Calculated results with some random noise added

β-trisilicon tetranitride (P6_3/m, no. 176), magnesium at the silicon position paired with titanium at the silicon position (Mg_Si–Ti_Si)
functional: approximate hybrid DFT (HSE06)
remark: the host may rearrange around Mg_Si–Ti_Si(+1)
trap level Et − Ev (0/+1): -0.58 eV

4H-carborundum, carbon–silicon divacancy (V_C–V_Si)
functional: approximate hybrid DFT (HSE06)
remark: v_Si can rearrange into a lower defect
E_bind (V_C^+1 + V_Si^-1 → (V_C–V_Si)^0, positive means attraction): 4.19 eV

InGaZnO4 (P2/m), Mg migration by the interstitial mechanism, ordered crystalline, charge +2
functional: approximate DFT (r2SCAN)
migration energy (Em) parallel to [0 1 0]: 0.97 eV

h-BN (P63/mmc), Al on B's site next to B on N's site
functional: approximate hybrid DFT (HSE06)
remark: B_N(+1) may not be converged
E_bind (Al_B^0 + B_N^+1 → (Al_B–B_N)^+1, positive means attraction): 1.58 eV

α-gallium mononitride, gallium vacancy paired with the hydrogen interstitial (V_Ga–H_i)
functional: approximate hybrid DFT (HSE06)
E_bind (neutral pair from neutral constituents, positive means attraction): 4.87 eV

diamond cubic Si (Fd-3m), Al on Si's site next to Ga on Si's site
functional: approximate hybrid DFT (HSE06)
trap depth Ec − Et (−2/−1): 0.16 eV

sapphire (aluminium oxide), magnesium at the aluminum position paired with an oxygen vacancy (Mg_Al–V_O)
functional: approximate hybrid DFT (HSE06)
trap depth Ec − Et (−1/0): 3.49 eV

2H-WSe2 (P63/mmc), Re on W's site
functional: approximate hybrid DFT (HSE06)
remark: the donor level of Re_W is probably too deep
trap level Et − Ev (0/+1): 1.09 eV

alpha-quartz silicon(IV) oxide, aluminum at the silicon position paired with carbon at the silicon position (Al_Si–C_Si)
functional: approximate hybrid DFT (HSE06)
E_bind (Fermi energy at the valence band edge, positive means attraction): 0.51 eV

zinc-blende AlAs (F-43m), Be on Al's site next to Te on As's site
functional: approximate hybrid DFT (HSE06)
E_bind (Be_Al^-1 + Te_As^+1 → (Be_Al–Te_As)^0, positive means attraction): 0.87 eV

carbon (Fd-3m, no. 227), substitutional arsenic paired with substitutional phosphorus (As_C–P_C)
functional: approximate hybrid DFT (HSE06)
remark: As_C–P_C(-1) has rearranged away from the named sites; the host may rearrange around As_C–P_C(-1)
E_bind (As_C^0 + P_C^0 + e⁻ → (As_C–P_C)^-1, positive means attraction): 2.72 eV

monoclinic gallia, lithium at the gallium position paired with tin at the gallium position (Li_Ga–Sn_Ga)
functional: approximate hybrid DFT (HSE06)
E_bind (Li_Ga^-2 + Sn_Ga^+1 → (Li_Ga–Sn_Ga)^-1, positive means attraction): 1.13 eV

ordered Hf0.5Zr0.5O2 (Pc, no. 7), lanthanum at the zirconium position paired with nitrogen at the oxygen position (La_Zr–N_O), atomically ordered alloy
functional: approximate hybrid DFT (HSE06)
E_bind (neutral pair from neutral constituents, positive means attraction): 1.75 eV

monoclinic zirconium oxide (P2_1/c, no. 14), chlorine at the oxygen position paired with magnesium at the zirconium position (Cl_O–Mg_Zr)
functional: approximate hybrid DFT (HSE06)
remark: the host may rearrange around Cl_O(+3); the host may rearrange around Mg_Zr(+2)
E_bind (Fermi level at the host's own trapped hole's level, positive means attraction): 0.7 eV

tetragonal strontium titanium oxide (I4/mcm, no. 140), lanthanum at the strontium position paired with niobium at the titanium position (La_Sr–Nb_Ti)
functional: approximate hybrid DFT (HSE06)
remark: sensitive to the host's soft mode; the perfect host can distort, which the reference lacks
E_bind (La_Sr^+1 + Nb_Ti^+1 → (La_Sr–Nb_Ti)^+2, positive means attraction): 0.09 eV

CuAu-I ordered In0.5Ga0.5As, tin at the indium position paired with an arsenic vacancy (Sn_In–V_As), atomically ordered alloy
functional: approximate hybrid DFT (HSE06)
E_bind (Sn_In^+1 + V_As^+1 + 2 e⁻ → (Sn_In–V_As)^0, positive means attraction): 0.26 eV